Task: estimate the ML-r2SCAN+rVV10 result for Au2O(TeO3)2 (Pba2).
Answer: shear modulus 25.4 GPa

Task: estimate the ML-r²SCAN result for AlAg2BO4 (I-4, no. 82).
Answer: shear modulus 43.0 GPa

Task: estimate the ML-r²SCAN result for magnesium nitrate (P-3m1, no. 164).
Answer: shear modulus 19.8 GPa

Task: estimate the ML-r²SCAN result for Sc2HfFeCu2Al3 (Amm2).
Answer: shear modulus 51 GPa

Task: estimate the ML-r2SCAN+U result for Sc2Hf2O7 (I41/a).
Answer: shear modulus 70 GPa

Q: What does ML-r²SCAN give for Sc18SiO10 (Cmcm, no. 63)?
A: The shear modulus is 67 GPa.

Q: What does ML-r2SCAN+rVV10 give for CaZn4S5 (P213)?
A: The shear modulus is 24.3 GPa.

Q: What does ML-r²SCAN give for BaW4S12 (Im-3m)?
A: The shear modulus is 39.3 GPa.

Task: estimate the ML-r²SCAN result for tungsten iridium aluminum silicide (WIr3Al3Si2) (Pbam, no. 55).
Answer: shear modulus 113 GPa

Q: What does ML-r²SCAN give for titanium vanadium antimonide (Ti2VSb) (Ama2, no. 40)?
A: The shear modulus is 52 GPa.

Task: estimate the ML-r²SCAN result for zinc nickel lead oxide (Zn3Ni4PbO8) (R-3m, no. 166).
Answer: shear modulus 61 GPa

Task: estimate the ML-r²SCAN result for Al5As3Te3 (Cm, no. 8).
Answer: shear modulus 31.2 GPa